Estimates, from a fitted model

# ML-estimated atomic volume [Å³]; ML-estimated total thermal conductivity [W/(m K)]; ML-estimated melting temperature [kelvins]; ML-estimated highest phonon frequency [cm⁻¹]
Na13P4N10Cl3: 14.59 2.18 1200 1166
KCuV4O6F3: 11.74 2.73 1500 758
Cu5H4Ge5NBr13: 24.3 0.69 470 1237
AlAgOs4O12: 11.00 4.85 1500 808
cesium hafnium oxide (Cs4Hf3O14): 18.01 1.49 1300 875
Na3Ga2P3O12: 10.66 3.49 1400 1139
K3Bi2Cl9 (P-3m1): 30.8 0.474 780 280
sodium orthotitanate: 13.98 2.43 1300 729
Tb-Mg-Ag compound TbMgAg2: 20.9 29.8 1200 198
Ho2Te2S2O13: 13.85 1.28 1100 1176
Na3As2P3O14: 11.66 2.88 1000 1219
SmB2ClO4: 13.01 3.51 1400 1431
BC9Li4O2I3F2: 18.28 1.88 740 2326
H2V0.9P2.1O8: 10.90 2.46 850 2314
Sr3Ga2Ge3O12: 12.76 3.79 1800 852
Sr-Sn-Rh compound SrSn3Rh: 24.7 15.2 1200 200
Gd-Pd-Pb compound GdPdPb: 22.9 7.3 1500 168
LiMg2AlP2H2S10: 19.62 1.55 880 1236
NaSr3Nb2AsO11: 13.87 1.23 1700 915
Cu2P2Ir (P-3m1, trigonal): 13.73 13.8 1300 426
Tb3VN4O: 13.58 3.49 2100 856
Ag2Se0.94S0.06 (P2_12_12_1, orthorhombic): 20.1 0.288 1100 227
cesium chromium silver oxide (CsCr2AgO7) (Pnma, orthorhombic): 17.22 1.02 810 965
Zn2SbKO5: 13.91 3.11 1500 785